Estimated by a model fitted to DFT

Q: What does ML-estimated HSE06 give for the 1NN complex of As substituting for N with the Ni_i defect in wurtzite AlN?
A: The association energy for As_N(0) + Ni_i(0) → As_N–Ni_i(0) is 0.42 eV.

Task: estimate the ML-predicted HSE06 result for a V_Hf vacancy next to a V_Hf vacancy in HfO2 (Pca21).
Answer: pair binding energy at total charge -1 1.49 eV

Task: estimate the estimated HSE06 result for substitutional Ta on the Si sublattice paired with an extra, interstitial Cl atom in orthorhombic Si2N2O.
Answer: binding energy associated with Ta_Si(-1) + Cl_i(-1) → Ta_Si–Cl_i(-2) 0.7 eV

Task: estimate the surrogate HSE06 result for a complex of oxygen at a gallium site and titanium on the gallium site in β-Ga2O3.
Answer: binding energy evaluated at the host's own trapped hole's level -0.28 eV

Task: estimate the ML-predicted HSE06 result for a complex of a vacant Sc site and a vacant Sc site in bixbyite Sc2O3.
Answer: binding energy when E_F lies at mid-gap -1.78 eV

Q: What does surrogate HSE06 give for Ti on the Ga sublattice next to Zn occupying one Ga site in wurtzite GaN?
A: The neutral complex dissociation energy is 3.14 eV.

Q: What does ML-estimated HSE06 give for a nearest-neighbor pair of oxygen on the aluminum site and substitutional lutetium on the aluminum sublattice in α-Al2O3?
A: The energy released by the reaction Lu_Al(0) + O_Al(+1) → Lu_Al–O_Al(+1) is 0.82 eV.

Q: What does surrogate HSE06 give for a pair made of In replacing Ti and vanadium in an interstitial position in rutile TiO2?
A: The Eb (energy cost of separating the pair) for (In_Ti-vanadium_i)^3+ from In_Ti^0 + vanadium_i^3+ is 0.26 eV.

Q: What does surrogate HSE06 give for Sb on Zn's site next to interstitial Cl in zinc-blende ZnSe?
A: The neutral complex dissociation energy is 1.88 eV.

Q: What does ML-HSE06 give for Al on In's site next to Zn on Ga's site in InGaZnO4 (P2/m) (an ordered alloy)?
A: The binding energy (attraction positive) for Al_In(+1) + Zn_Ga(0) → Al_In–Zn_Ga(+1) is 0.26 eV.

Q: What does surrogate HSE06 give for Mn on Ga's site next to Te on As's site in CuAu-I ordered InGaAs2 (P-4m2) (an ordered alloy)?
A: The binding energy with the Fermi level at the valence band's top is 0.37 eV.

Q: What does ML-estimated HSE06 give for a complex of Al on the Si site and interstitial O in 3C-SiC?
A: The neutral-state association energy is 1.13 eV.

Task: estimate the ML-predicted HSE06 result for the nearest-neighbour configuration of interstitial Na and the F-on-O substitution in monoclinic ZrO2 (P21/c).
Answer: pair binding energy at total charge +2 -0.13 eV

Task: estimate the ML-estimated HSE06 result for a complex of Mg replacing a W atom and Ta substituting for W in bulk 2H-WSe2.
Answer: pair binding energy (Mg_W(-1) + Ta_W(-1) → Mg_W–Ta_W(-2)) -0.26 eV

Task: estimate the ML-estimated HSE06 result for N on O's site next to Nb on Si's site in hafnon (HfSiO4).
Answer: reaction energy gain for N_O(-1) + Nb_Si(-1) → N_O–Nb_Si(-2) -0.36 eV

Q: What does ML-HSE06 give for an As atom occupying a La site paired with a Mn_i interstitial in rhombohedral LaAlO3?
A: The fixed-charge binding energy for As_La(-2) + Mn_i(-1) → As_La–Mn_i(-3) is 2.25 eV.

Task: estimate the surrogate HSE06 result for the first-neighbour pair formed by Ag substituting for Si and one Ag atom in place of a host Si atom in diamond cubic Si.
Answer: binding energy with the Fermi level at the conduction band's bottom 1.51 eV

Task: estimate the ML-estimated HSE06 result for the first-neighbour pair formed by an extra C atom between lattice sites and a vacancy left by a missing O atom in alpha-quartz SiO2 (P3221).
Answer: energy released by the reaction v_O(0) + C_i(0) → v_O–C_i(0) 2.25 eV

Q: What does ML-predicted HSE06 give for Nb on Si's site next to Ti on Si's site in β-Si3N4?
A: The binding energy (positive if they attract) (Nb_Si(-1) + Ti_Si(-2) → Nb_Si–Ti_Si(-3)) is -0.16 eV.

Q: What does ML-estimated HSE06 give for Br on O's site next to Se on O's site in HfZrO4 (Pc) (an ordered alloy)?
A: The charge-neutral pair binding energy is 0.46 eV.

Q: What does ML-estimated HSE06 give for a Mo_Ga substitution next to a Nb atom occupying a Ga site in zinc-blende GaP?
A: The defect-pair binding energy for Mo_Ga(+1) + Nb_Ga(+1) → Mo_Ga–Nb_Ga(+2) is -0.08 eV.

Task: estimate the ML-estimated HSE06 result for the F_O-N_i pair in bixbyite In2O3 (Ia-3).
Answer: fixed-charge binding energy for F_O(+1) + N_i(-1) → F_O–N_i(0) 0.95 eV

Q: What does estimated HSE06 give for a complex of one Mg atom in place of a host In atom and the Sc_In substitutional defect at nearest-neighbour separation in zinc-blende InP (F-43m)?
A: The binding energy with the Fermi level at the conduction band's bottom is -0.02 eV.

Q: What does estimated HSE06 give for a complex of Fe in place of one Be atom and interstitial Na in wurtzite BeO?
A: The complex binding energy, Fe_Be(-2) + Na_i(-1) → Fe_Be–Na_i(-3) is 0.53 eV.